Estimated by a model fitted to DFT

zinc-blende GaAs in F-43m, Br on As's site next to N on As's site by ML-predicted HSE06 hybrid DFT => pair binding energy (energy cost of separating the pair) for Br_As•• + N_As× → (Br_As–N_As)•• 0.11 eV
ordered ferroelectric HfZrO4, interstitial I diffusion, q=+3 by estimated HSE06 hybrid DFT => migration barrier 1.62 eV
LiTaO3 in R3c, Ga migration by the interstitial mechanism, rhombohedral, charge +3 by ML-predicted r2SCAN meta-GGA => migration barrier 1.82 eV
bixbyite Y2O3, interstitial Au diffusion, q=+3 by ML-r2SCAN meta-GGA => migration barrier 1.64 eV
Si2N2O in Cmc21, no. 36, F_N-Ga_Si complex by ML-predicted HSE06 hybrid DFT => pair binding energy (energy cost of separating the pair) for neutral defects 3.44 eV
diamond-cubic Ge, interstitial O diffusion, q=-2 by ML-estimated r2SCAN meta-GGA => migration barrier 1.22 eV
diamond cubic Si in Fd-3m, O on Si's site next to Se on Si's site by estimated HSE06 hybrid DFT => pair binding energy (energy cost of separating the pair) for O_Si× + Se_Si• → (O_Si–Se_Si)• 2.46 eV
ceria (CeO2) in Fm-3m, Si on Ce's site next to Te on O's site by ML-HSE06 hybrid DFT (remark: shallow levels aren't counted) => (0/-) defect level above the top of the valence band 3.5 eV
zinc blende ZnSe, Ga_Zn-I_Se complex by estimated HSE06 hybrid DFT => pair binding energy (energy cost of separating the pair) for Ga_Zn′ + I_Se• → (Ga_Zn–I_Se)× 0.76 eV
monoclinic ZrO2 in P21/c, no. 14, Ba_Zr-Sr_Zr complex by ML-predicted HSE06 hybrid DFT => pair binding energy (energy cost of separating the pair) for Ba_Zr× + Sr_Zr′′ → (Ba_Zr–Sr_Zr)′′ 0.93 eV
HfSiO4 in I41/amd, In on Si's site next to interstitial H by surrogate HSE06 hybrid DFT => pair binding energy (energy cost of separating the pair) for In_Si× + H_i• → (In_Si–H_i)• 0.46 eV
CaF2 in Fm-3m, no. 225, Be_i-Ni_i complex by ML-HSE06 hybrid DFT (remark: shallow levels aren't counted) => (3+/2+) defect level above the top of the valence band 3.93 eV
sapphire (Al2O3), Ga_Al-Sr_Al complex by estimated HSE06 hybrid DFT => pair binding energy (energy cost of separating the pair) for p-type limit, E_F = E_v 0.02 eV
zinc blende GaP in F-43m, no. 216, Sc_Ga-Zr_Ga complex by ML-HSE06 hybrid DFT => pair binding energy (energy cost of separating the pair) for Sc_Ga× + Zr_Ga• → (Sc_Ga–Zr_Ga)• 0.09 eV
alpha-quartz SiO2 in P3221, Na on Si's site next to interstitial K by ML-HSE06 hybrid DFT => pair binding energy (energy cost of separating the pair) for p-type limit, E_F = E_v -0.15 eV
anatase TiO2, N_O-Sn_Ti complex by surrogate HSE06 hybrid DFT (remark: shallow levels aren't counted) => (5+/-) defect level above the top of the valence band 2.13 eV
hexagonal GaN, Ge_Ga-Li_i complex by surrogate HSE06 hybrid DFT => pair binding energy (energy cost of separating the pair) for Ge_Ga• + Li_i• + 2 e⁻ → (Ge_Ga–Li_i)× -0.47 eV
ferroelectric orthorhombic HfO2, Ba_Hf-Zr_Hf complex by surrogate HSE06 hybrid DFT => pair binding energy (energy cost of separating the pair) for neutral defects 0.08 eV
4H-SiC, Ga_C-F_i complex by estimated HSE06 hybrid DFT => pair binding energy (energy cost of separating the pair) for n-type limit, E_F = E_c -0.1 eV
hexagonal La2O3 in P-3m1, no. 164, F_O-Ga_O complex by estimated HSE06 hybrid DFT => pair binding energy (energy cost of separating the pair) for neutral defects 2.28 eV
C in Fd-3m, Pt on C's site next to Si on C's site by estimated HSE06 hybrid DFT (remark: shallow levels aren't counted) => (+/0) defect level above the top of the valence band 1.51 eV
Ga2O3 in C2/m, He migration by the interstitial mechanism, β-phase, charge 0 by ML-r2SCAN meta-GGA => migration barrier 0.52 eV
InGaZnO4 in P2/m, Re on In's site next to W on Zn's site, an ordered alloy by ML-HSE06 hybrid DFT (remark: shallow levels aren't counted) => (4+/3+) defect level below the bottom of the conduction band 1.34 eV
tetragonal SrTiO3, Cd_Ti-Ni_i complex by ML-HSE06 hybrid DFT (remark: shallow levels aren't counted) => (2+/0) defect level above the top of the valence band 0.72 eV
rutile SnO2 in P42/mnm, Nb on Sn's site next to interstitial N by ML-estimated HSE06 hybrid DFT (remark: shallow levels aren't counted) => (2+/+) defect level above the top of the valence band 1.48 eV
ordered zinc blende SiGe, interstitial Sr diffusion, q=+2 by ML-predicted r2SCAN meta-GGA => migration barrier 1.61 eV
beta-Si3N4 in P63/m, S on N's site next to interstitial Be by estimated HSE06 hybrid DFT (remark: shallow levels aren't counted) => (3+/+) defect level above the top of the valence band 2.35 eV
TiSi2 in Fddd, Y migration by the vacancy mechanism, C54, on Si's site, paired with a vacancy of Si by ML-predicted r2SCAN meta-GGA => migration barrier 2 eV
c-In2O3, Hf_In-Na_In complex by ML-estimated HSE06 hybrid DFT (remark: shallow levels aren't counted) => (+/0) defect level above the top of the valence band 0.42 eV
2H-WSe2 in P63/mmc, no. 194, Ca_W-F_Se complex by estimated HSE06 hybrid DFT => pair binding energy (energy cost of separating the pair) for Ca_W′′ + F_Se× → (Ca_W–F_Se)′′ 2.19 eV
wurtzite AlN in P63mc, P on Al's site next to Sr on Al's site by ML-predicted HSE06 hybrid DFT => pair binding energy (energy cost of separating the pair) for P_Al•• + Sr_Al′ → (P_Al–Sr_Al)• 1.51 eV
CuAu-I ordered InGaAs2 in P-4m2, C on As's site next to La on Ga's site, an ordered alloy by ML-estimated HSE06 hybrid DFT => pair binding energy (energy cost of separating the pair) for C_As′ + La_Ga× → (C_As–La_Ga)′ 0.39 eV